Output of a DFT surrogate for known or invented materials

When Zr₇Al₈B₃O₂₇ (space group #1) is calculated with ML-r2SCAN, the highest LO phonon frequency at Γ is 1119 cm-1.

We ran ML-r²SCAN+U on Y₃TiO₆ (space group #148) and found that its highest LO phonon frequency at Γ is 655 cm-1.

When Ba₄PdO₆ (space group #4) is calculated with ML-r2SCAN, the highest LO phonon frequency at Γ is 561 cm-1.

We ran ML-r2SCAN on CaAl₂GeO₆ (space group #15) and found that its highest LO phonon frequency at Γ is 979 cm-1.